Estimates, from a fitted model

Among its properties, GeSbSe3 (No. 148) has an ML-estimated lattice constant a of 6.53 Angstrom.
Among its properties, NiPd2 (P6/mmm) has an ML-estimated lattice constant a of 3.312 Angstrom.